Surrogate-model predictions

surrogate r²SCAN+rVV10 predicts that the ThOTe(001) (P4/nmm)/Pb2O3(10-1) (P21/c) interface has a work of separation of 0.3 J/m². surrogate r²SCAN+rVV10 gives the Cs2O(0001) (R-3m)/BaMg2P2(0001) (P-3m1) interface a work of separation of 0.3 J/m². surrogate r²SCAN+rVV10 gives Pm-3m FeCo(110) on P-3m1 Nd2O3(01-11) (remark: this method failed a lab check: work of separation) a work of separation of 1.6 J/m². surrogate r²SCAN+rVV10 predicts that F-43m NbRuSb(100) on P-3m1 ZrS2(0001) has a work of separation of 1.2 J/m². surrogate r²SCAN+rVV10 predicts that a Pb(111) coating on MgTiO3(0001) (remark: this method failed a lab check: a work of adhesion's change between two substrates) has a work of separation of 0.5 J/m². surrogate r²SCAN+rVV10 predicts that the LaCu2(10-10) (P6/mmm)/InGaAs2(100) (P-4m2) [zincblende (110)] interface (remark: this method failed a lab check: work of separation) has a work of separation of 2 J/m². surrogate r²SCAN+rVV10 gives the Ta2Te3(20-1) (C2/m)/Cs2S(100) (Pnma) interface (remark: this method failed a lab check: work of separation) a work of separation of 0.4 J/m². surrogate r²SCAN+rVV10 gives the Mo5Si3(110) (I4/mcm)/Dy(10-10) (P63/mmc) interface a work of separation of 3.3 J/m². surrogate r²SCAN+rVV10 gives the CoCr2O4(100) (Fd-3m)/ZnIn2Se4(100) (I-4) interface a work of separation of 1 J/m². surrogate r²SCAN+rVV10 gives the Ti2GaN(0001) (P63/mmc)/ScGe2(021) (Cmcm) interface a work of separation of 3.9 J/m². surrogate r²SCAN+rVV10 predicts that P63/mcm Ti5Si3(10-11) on Pm-3m LaZn(110) has a work of separation of 2.6 J/m². surrogate r²SCAN+rVV10 predicts that the LiZnP(110) (F-43m)/AlGaAs2(100) (P-4m2) [zincblende (110)] interface has a work of separation of 1.7 J/m². surrogate r²SCAN+rVV10 predicts that an In(101) coating on Ti-terminated TiB2(0001) (remark: this method has passed no lab check, and failed one on pairs that react) has a work of separation of 3.4 J/m². surrogate r²SCAN+rVV10 predicts that the MoTe2(001) (P21/m)/YB4(100) (P4/mbm) interface has a work of separation of 0.9 J/m². surrogate r²SCAN+rVV10 gives the Sc2Si2O7(010) (C2/m)/Na2O(111) (Fm-3m) interface a work of separation of 1.5 J/m². surrogate r²SCAN+rVV10 gives the Ir3Si4(100) (Pnma)/LaGa2(0001) (P6/mmm) interface a work of separation of 3 J/m².